Q: What does ML-r2SCAN+rVV10 give for LiTlOsCl6 (C2)?
A: The predicted band gap is 0.40 eV.

Task: estimate the ML-r2SCAN result for Y2LiGa2 (C2/m).
Answer: predicted band gap 0.00 eV

Task: estimate the ML-r2SCAN+rVV10 result for KRb2LiPb2O4 (I4mm).
Answer: predicted band gap 2.04 eV

Q: What does ML-r2SCAN give for Zn₆AuTi₅ (Immm)?
A: The predicted band gap is 0.00 eV.

Task: estimate the ML-r2SCAN+D4 result for AgBiCuSbTe4 (Pmn21).
Answer: predicted band gap 0.38 eV

Q: What does ML-r2SCAN+rVV10 give for AlCuIr₂Sr (P4/nmm)?
A: The predicted band gap is 0.00 eV.

Task: estimate the ML-r2SCAN result for Ti₈SiRu₂O₂₀ (Ama2).
Answer: predicted band gap 0.59 eV

Task: estimate the ML-r2SCAN result for Dy4Sc5Zr2Rh9B16 (P6/mmm) (remark: 4f levels left out).
Answer: predicted band gap 0.00 eV